Estimated by a model fitted to DFT

According to estimated r2SCAN+rVV10, P4/mbm Nb3B2(100) on 4H SiC(10-10) (remark: this method failed a lab check: work of separation) has an interfacial work of separation of 3.59 J m⁻².